Task: estimate the ML-r²SCAN+rVV10 result for amorphous Zn56Ga27Sn17 oxide (remark: a learned potential made the glass).
Answer: ΔE<sub>f</sub> -1.73 eV per atom